- SrPd₃In₂(303̄1) surface in P6/mmm: ML-r²SCAN vacuum work function 3.7 eV
- Sr3Al2Zn3Rh in P-6m2, (0001) surface: ML-r²SCAN vacuum work function 2.3 eV